Values estimated by a neural network (not first-principles results).

formula  space group  system  functional  result
hexagonal Zn4AsPI2  P6_3/mmc  temperature: 300  ML-r2SCAN+rVV10  mean lattice thermal conductivity with one isotope of each element at 300 K by the Boltzmann equation in r2SCAN 1.0 W/(m K)
rhombohedral ordered Ba3As0.5P1.5  R3m  T = 300 K  ML-r2SCAN+rVV10  isotopically pure lattice thermal conductivity 1.1 W/(m K)
monoclinic magnesium selenite (MgSeO3)  P2_1/c  T = 300 K  ML-r2SCAN meta-GGA  isotopically pure lattice thermal conductivity 6 W/(m K)
zincblende Ge0.5Sn0.5  -  T = 300 K  ML-r2SCAN meta-GGA  isotopically pure lattice thermal conductivity 42 W/(m K)